A fitted model's guesses for real and hypothetical materials (not calculations):

According to ML-DFT (r2SCAN), NiPt3Be2 in #123 has a bulk modulus B0 of 228 GPa. At the ML-DFT (r2SCAN) level, CaPd4In6 in #187 shows a bulk modulus B0 of 90 GPa. At the ML-DFT (r2SCAN) level, antiperovskite Li3SeF shows a bulk modulus B0 of 50 GPa. According to ML-DFT (r2SCAN), MgIr12 in #136 has a bulk modulus B0 of 324 GPa.